## hafnium orthosilicate (space group P21, #4), (Hf_Si + Si_Hf) defect complex, charge: 0
ML-r2SCAN results
energy to exchange two nearby atoms: 3.52 eV

## CaBaPdPt (space group Amm2)
ML-r2SCAN results
shear modulus: 21.3 GPa